Approximate values from a learned model for real and hypothetical materials (not calculations)

compound & space group & functional & remark & result \\
\hline
amorphous Ge24Te49S27 & - & ML-r2SCAN+rVV10 & a learned potential made the glass & formation energy -0.07 eV per atom \\
single-layer SnSe on a Td-MoTe$_2$ electrode & - & ML-r2SCAN+rVV10 & - & unrelaxed separation energy per unit area 0.36 J/m^2 \\
In0.5625Al0.4375As0.9375P0.0625/In0.625Ga0.375As0.625Sb0.375 on GaSb(001) & - & ML-HSE06+SOC & this method failed a lab check & conduction band lineup (second layer measured from the first layer) -0.33 eV \\
Pt$_4$TiY$_2$Si$_3$ & #115 & ML-r2SCAN meta-GGA & - & plasma frequency ω$_p$ 2.92 eV \\
a-B$_{0.55}$Ti$_{0.32}$Sr$_{0.13}$O$_{1.595}$ & - & ML-r2SCAN+rVV10 & a learned potential made the glass & formation energy -2.90 eV per atom \\
Zn$_2$AuLa$_3$ & #123 & ML-r2SCAN meta-GGA & - & plasma frequency ω$_p$ 3.97 eV \\
Au$_2$Ti$_{10}$Ta$_3$Zr$_9$ & #83 & ML-r2SCAN meta-GGA & - & formation energy from the elements -0.06 eV per atom \\
Au$_2$MgO$_3$ & #182 & ML-HSE06 hybrid DFT & - & ion-clamped dielectric constant 7.28 \\